Estimated by a model fitted to DFT

With ML-r2SCAN+rVV10, we obtain for cubic CaF2(110) deposited on cubic MgS(100) a work of separation (WoS) of 0.86 J/m².

Calculations on I4/mcm Hf2Si(001) on Pnma BaCl2(100) with ML-r2SCAN+rVV10 (remark: this method failed a lab check: work of separation) yield a work of separation (WoS) of 0.92 J/m².

With ML-r2SCAN+rVV10, we obtain for Cmcm Pd3S(110) on F-43m TiPtSn(110) (remark: this method failed a lab check: work of separation) a work of separation (WoS) of 3.07 J/m².

Calculations on P63/mmc PdTe(10-10) on P4/mmm TiAlN2(001) [rock salt (100)] with ML-r2SCAN+rVV10 yield a work of separation (WoS) of 1.59 J/m².

Calculations on orthorhombic ZnGeN2(010) deposited on tetragonal BaCu2O2(100) with ML-r2SCAN+rVV10 yield a work of separation (WoS) of 1.75 J/m².

Calculations on A15 Cr3Si(111) deposited on hexagonal MoSe2(0001) with ML-r2SCAN+rVV10 (remark: this method failed a lab check: work of separation) yield a work of separation (WoS) of 1.39 J/m².

With ML-r2SCAN+rVV10, we obtain for trigonal IrGe4(10-11) deposited on cubic ThN(111) a work of separation (WoS) of 3.18 J/m².

With ML-r2SCAN+rVV10, we obtain for L10 NbIr(101) deposited on hexagonal Na3As(0001) (remark: this method failed a lab check: work of separation) a work of separation (WoS) of 1.28 J/m².

With ML-r2SCAN+rVV10, we obtain for tetragonal TiSb2(101) deposited on tetragonal CuAu(101) a work of separation (WoS) of 1.87 J/m².

Calculations on NaCl-type ThSe(100) deposited on rhombohedral RbSmS2(0001) with ML-r2SCAN+rVV10 (remark: this method failed a lab check: work of separation) yield a work of separation (WoS) of 0.17 J/m².

With ML-r2SCAN+rVV10, we obtain for cubic LaCd(100) deposited on cubic SrHg(100) a work of separation (WoS) of 2.1 J/m².

With ML-r2SCAN+rVV10, we obtain for monoclinic MoO2(100) deposited on CsCl-type SmRh(111) a work of separation (WoS) of 2.91 J/m².